1. eulytine (Bi4O12Si3), iron interstitial defect (Fe(i)): ML-r²SCAN, against HSE06's band edges trap depth of the deepest defect level, relative to the nearest band edge 2.45 eV
2. MnYPtGa (Imm2): ML-DFT (r2SCAN) density ρ 9.05 g/cm³
3. R-3m CdCl2(0001) on Pnma LaYO3(110): ML-r²SCAN+rVV10 minimum interfacial distance 3.05 Å
4. neodymium manganese aluminum telluride (Nd3MnAlTe7) (P6_3, #173), (10-10) facet: ML-DFT (r2SCAN) isotropic surface stress f (tensile positive) 0.42 N/m
5. intermetallic Ir4Zn5Ga (C2/m, #12): ML-DFT (r2SCAN) C33 287 GPa
6. CuAl2(110)/Mg4Nb2O9(0001) stack: ML-r²SCAN+rVV10 with HSE06 band edges (remark: this method failed a lab check) hole barrier height 4.42 eV
7. lithium manganese bismuth oxide (Li4MnBiO6) (C2, #5): ML-r²SCAN+U E(VB) − E(VB−1) in the spin channel of the valence-band maximum 1.301 eV
8. BaCuSi2P3 (P21/m), Ba on Cu's site, in the growth that favours it most: ML-r²SCAN with HSE06 band edges (remark: further charges may be stable) energy of formation for net charge +1 with the electron chemical potential at the VBM 2.35 eV
9. nickel chromium oxide (NiCrO4) (Cmcm, #63), T = 300 K: ML-r²SCAN+U percentage share of four-phonon interactions in the scattering of heat-conducting phonons 4.81
10. As2Ca4Te (I-42d, #122): ML-DFT (r2SCAN) polaron binding energy for holes 31 meV
11. I4Rb2Te (I4/mmm, #139): ML-r²SCAN+SOC r2SCAN+SOC band gap 1.61 eV
12. Mg2EuReO6 (Fm-3m): ML-DFT (r2SCAN) reflectance at 633 nm 10.3 %
13. B2PSc5 (I4/mcm, #140): ML-DFT (r2SCAN) average sound velocity 4.72 km s⁻¹
14. Ti5CuB6 (Immm): ML-DFT (r2SCAN) crystal binding energy relative to isolated atoms 6.24 eV atom⁻¹
15. HgSb2Si (I-42d, #122): ML-r²SCAN+rVV10 and r²SCAN (e31,f²/ε)_max 0.15 GPa
16. Cd4Mg3S2Se6Zn (P2_1/m, #11): ML-DFT (r2SCAN) hole polaron effective mass 1.28 m₀
17. calcium magnesium zinc oxide (CaMg4Zn3O8) (Pmm2, #25): ML-DFT (r2SCAN) R (below Eg) 0.093
18. Cl2O6Pt (P2_1/c, #14), oxygen vacancy (VO): ML-hybrid DFT (HSE06) (remark: further charges may be stable) (1-/0) thermodynamic transition level below the conduction band edge 0.94 eV
19. CCa4N3 (R-3m, #166): ML-DFT (r2SCAN) spectral extent of optical hyperbolicity 0.282 eV
20. intermetallic Ca3AgGa (Cmcm, #63): ML-DFT (r2SCAN) plasmonic quality factor −ε1/ε2 at 633 nm 1.38
21. Pt2GaSn (P-6m2): ML-DFT (r2SCAN) r.m.s. Fermi speed 10.8 ×10⁵ m/s
22. SrCu2Ag3 (P6/mmm): ML-DFT (r2SCAN) crystal binding energy relative to isolated atoms 3.08 eV atom⁻¹
23. samarium silver uranium oxide (SmAgUO5) (Cmmm, #65): ML-DFT (r2SCAN) Eb (electron polaron) 280 meV
24. As2Cr2O5Sc2Sr3 (I4/mmm, #139): ML-DFT (r2SCAN) electrical resistivity times electron mean free path (ρ·λ) for transport along the best axis 25.7 ×10⁻¹⁶ Ω m²
25. Ge2N3Rb (Cmc2_1, #36): ML-r²SCAN shifted to the HSE06 gap long-wavelength index of refraction 2.14
26. lanthanum gold aluminum nitride (LaAuAlN) (P4/nmm, #129): ML-DFT (r2SCAN) interband contribution to ε2 at 2 eV 5.83
27. intermetallic Mg14CdPb (P-3m1, #164): ML-DFT (r2SCAN) plasmonic quality factor −ε1/ε2 at 633 nm 2.20
28. SrMg3Ti4O12 (C2): ML-hybrid DFT (HSE06) predicted band gap including spin-orbit coupling 4.48 eV
29. AsClO (P2_12_12_1, #19), T = 300 K: ML-r²SCAN+rVV10 κ_lat 1.06 W/(m K)
30. CsCu2TaS4 (Ama2): ML-hybrid DFT (HSE06) volume per atom 26.8 Å3/atom
31. Cu2LaO8Ra2Ta (Ima2, #46): ML-r²SCAN+U site magnetic moment (max.) 0.59 μB
32. silver cobalt antimonide (AgCoSb) (P6/mmm, #191): ML-DFT (r2SCAN) μ0M 0.001 T